Approximate values from a learned model for possibly hypothetical materials (not first-principles results).

When amorphous tin indium aluminum oxide (In/(Sn+In+Al) = 0.32, Al/(Sn+In+Al) = 0.09) is calculated with ML-r2SCAN+rVV10 (remark: a learned potential made the glass), the volumetric mass density is 6.47 g/cm^3. When amorphous In–Ge–Si–Se (8 at.% In, 13 at.% Ge, 30 at.% Si and 49 at.% Se) is calculated with ML-r2SCAN+rVV10 (remark: a learned potential made the glass), the volumetric mass density is 4.01 g/cm^3. We ran ML-r2SCAN+rVV10 on amorphous AlWON (38.2 at.% Al, 4.7 at.% W, 28.6 at.% O and 28.6 at.% N) (remark: a learned potential made the glass) and found that its volumetric mass density is 4.02 g/cm^3. We ran ML-r2SCAN+rVV10 on amorphous tin indium tantalum zinc oxide (In/(Sn+In+Ta+Zn) = 0.25, Ta/(Sn+In+Ta+Zn) = 0.13, Zn/(Sn+In+Ta+Zn) = 0.06) (remark: a learned potential made the glass) and found that its volumetric mass density is 6.88 g/cm^3. When amorphous Mo–Ni–Zr–Al (47 at.% Mo, 25 at.% Ni, 16 at.% Zr and 12 at.% Al) is calculated with ML-DFT-r2SCAN (remark: a learned potential made the glass), the volumetric mass density is 8.31 g/cm^3. We ran ML-r2SCAN+rVV10 on amorphous SiBAlON (21.1 at.% Si, 13.4 at.% B, 6.1 at.% Al, 35 at.% O and 24.3 at.% N) (remark: a learned potential made the glass) and found that its volumetric mass density is 2.48 g/cm^3. We ran ML-r2SCAN+rVV10 on amorphous lanthanum zirconium titanium oxide (Zr/(La+Zr+Ti) = 0.34, Ti/(La+Zr+Ti) = 0.31) (remark: a learned potential made the glass) and found that its volumetric mass density is 5.36 g/cm^3. We ran ML-DFT-r2SCAN on amorphous Ni–Hf–Ca (77 at.% Ni, 19 at.% Hf and 4 at.% Ca) (remark: a learned potential made the glass) and found that its volumetric mass density is 10.30 g/cm^3. We ran ML-r2SCAN+rVV10 on amorphous tin zinc lanthanum oxide (Zn/(Sn+Zn+La) = 0.34, La/(Sn+Zn+La) = 0.32) (remark: a learned potential made the glass) and found that its volumetric mass density is 6.26 g/cm^3. We ran ML-r2SCAN+rVV10 on amorphous SiAlON (34.1 at.% Si, 1.1 at.% Al, 55.1 at.% O and 9.7 at.% N) (remark: a learned potential made the glass) and found that its volumetric mass density is 2.38 g/cm^3. We ran ML-r2SCAN+rVV10 on amorphous tellurium tantalum bismuth oxide (Ta/(Te+Ta+Bi) = 0.21, Bi/(Te+Ta+Bi) = 0.13) (remark: a learned potential made the glass) and found that its volumetric mass density is 6.39 g/cm^3. When amorphous Ga–Te–Se (46 at.% Ga, 23 at.% Te and 31 at.% Se) is calculated with ML-r2SCAN+rVV10 (remark: a learned potential made the glass), the volumetric mass density is 5.10 g/cm^3. We ran ML-r2SCAN+rVV10 on amorphous B95Mg5 oxide (remark: a learned potential made the glass) and found that its volumetric mass density is 2.05 g/cm^3. We ran ML-r2SCAN+rVV10 on amorphous HfLaON (32.9 at.% Hf, 4.9 at.% La, 40.4 at.% O and 21.8 at.% N) (remark: a learned potential made the glass) and found that its volumetric mass density is 9.36 g/cm^3. When amorphous In-doped SnO2 (17 cation % In) is calculated with ML-r2SCAN+rVV10 (remark: a learned potential made the glass), the volumetric mass density is 6.64 g/cm^3. When amorphous tantalum bismuth oxide (Bi/(Ta+Bi) = 0.05) is calculated with ML-r2SCAN+rVV10 (remark: a learned potential made the glass), the volumetric mass density is 7.58 g/cm^3.